Output of a DFT surrogate for known or invented materials (not calculations)

Task: estimate the ML-HSE06 result for tetragonal TbErSe₄O₁₁ [No. 121] (remark: 4f levels left out).
Answer: predicted electronic band gap 5.40 eV

Q: What does ML-HSE06 give for triclinic Y₁₀TeSe₂S₆ [No. 1]?
A: The predicted electronic band gap is 0.00 eV.

Task: estimate the ML-HSE06 result for trigonal Rh₂MgPt [No. 162].
Answer: predicted electronic band gap 0.00 eV

Q: What does ML-HSE06 give for orthorhombic Nd₂O₂(CO₃) (neodymium dioxycarbonate) [No. 63] (remark: 4f levels left out)?
A: The predicted electronic band gap is 5.67 eV.

Task: estimate the ML-HSE06 result for monoclinic SnVP₂O₇ [No. 14].
Answer: predicted electronic band gap 3.29 eV

Task: estimate the ML-HSE06 with spin-orbit coupling result for tetragonal B₂SeS₂ [No. 109].
Answer: predicted electronic band gap 2.92 eV

Q: What does ML-evGW0 give for Gd2TaPd2PtO10 [P-1]?
A: The predicted electronic band gap is 1.61 eV.

Task: estimate the ML model of an optimally tuned hybrid with spin-orbit coupling result for BaMo2O7 [P-1].
Answer: predicted electronic band gap 5.08 eV

Task: estimate the ML-HSE06 result for rhombohedral Y₃TiAs₃O₁₄ [No. 148].
Answer: predicted electronic band gap 4.88 eV

Task: estimate the ML-HSE06 result for Rb2Bi(ClO4)5 [P-1].
Answer: predicted electronic band gap 6.04 eV

Task: estimate the ML-HSE06 result for orthorhombic La₅Bi₃O₁₂ [No. 19].
Answer: predicted electronic band gap 3.68 eV

Q: What does ML-HSE06 give for K4HgF5 [I4]?
A: The predicted electronic band gap is 1.78 eV.

Task: estimate the ML-HSE06 result for monoclinic K₂PbSnBr₂Cl₄ [No. 11].
Answer: predicted electronic band gap 3.54 eV

Q: What does ML-HSE06 give for triclinic La₁₇GdO₂₄ICl₅ [No. 1]?
A: The predicted electronic band gap is 4.38 eV.

Q: What does ML-GW (G0W0@r2SCAN) give for Cs4K2V3Cu3O15 [P2]?
A: The predicted electronic band gap is 2.92 eV.

Task: estimate the ML-HSEsol result for tetragonal BaTiN₂ [No. 129].
Answer: predicted electronic band gap 1.70 eV

Q: What does ML-HSE06 give for hexagonal Ca₃Sc₃IrPdO₁₁ [No. 187]?
A: The predicted electronic band gap is 1.42 eV.

Task: estimate the ML-PBE0 result for Sr16Hf7NbO32 [P2/m].
Answer: predicted electronic band gap 2.59 eV

Task: estimate the ML-HSE06 result for monoclinic N₈H₁₀ [No. 14].
Answer: predicted electronic band gap 5.74 eV

Q: What does ML-HSE06 give for double perovskite Ca₂CoWO₆?
A: The predicted electronic band gap is 3.46 eV.

Task: estimate the ML-HSE06 result for triclinic LiZr₆Ta₃FeCl₂₁ [No. 2].
Answer: predicted electronic band gap 1.19 eV

Task: estimate the ML-DD-RSH-CAM with spin-orbit coupling result for Cu3Be2B3Te8 [Pc].
Answer: predicted electronic band gap 1.71 eV

Task: estimate the ML-HSE06 result for tetragonal Li₂TiBi₂P₂S₁₀ [No. 84].
Answer: predicted electronic band gap 2.09 eV

Task: estimate the ML-HSE06 result for orthorhombic GdWN₃ [No. 33].
Answer: predicted electronic band gap 1.97 eV